Estimates, from a fitted model

Columns: ML-estimated Young's modulus [GPa]; ML-estimated formation enthalpy [eV/atom]; ML-estimated highest optical phonon frequency [cm-1]; ML-estimated melting point [K]
Cd2SiGeAs4 [I-4], 80, -0.16, 388, 1000
Ta<sub>0.33</sub>Fe<sub>0.2178</sub>O<sub>0.0022</sub>Al<sub>0.45</sub>, 270, -0.37, 478, 1900
Co<sub>2</sub>Mo, 310, -0.03, 312, 1700
C<sub>8</sub>Ca<sub>11</sub>Li<sub>3</sub>, 62, -0.25, 910, 1400
EuOsO4, 190, -2.21, 699, 1700
LaMn<sub>12</sub>, 160, -0.04, 318, 1500
Co<sub>4</sub>GdP<sub>12</sub>, 260, -0.61, 483, 1600
P<sub>2</sub>Sc [P6/mmm, No. 191], 160, -1.03, 413, 1600